Properties predicted by machine learning for possibly hypothetical materials

| compound | space group | method | remark | result |
|---|---|---|---|---|
| interface between Na(110) and NbN(001) | - | ML-r2SCAN+rVV10 | this method failed a lab check | interface separation energy 0.8 J m-2 |
| Al10Ga14La3Ni2Sc3 | P4/mmm | ML-DFT (r2SCAN) | - | free-carrier plasma frequency 3.6 eV |